At the ML-r2SCAN level, SrScAuZn [F-43m] shows a predicted band gap with SOC of 0.00 eV.
According to ML-r2SCAN+rVV10 with HSE06 band edges, indium on the tin site in triclinic SnAu2K2S4 [P-1] (in the growth that favours it most) (remark: further charges may be stable) has an E_f(q = 0, EF = E_VBM) of 0.91 eV.